Machine-learning estimates, not calculations

alpha-Al2O3 (R-3c), Ga on Al's site next to Sc on Al's site; surrogate HSE06 (remark: shallow levels aren't counted); thermodynamic charge transition level (0/-2) from the valence band 7.22 eV